Crystal & Theory & Remark & Static relative permittivity ε_r \\
\hline
amorphous Si81Ge14La5 oxide & ML-r2SCAN meta-GGA & a learned potential made the glass & 4.72 \\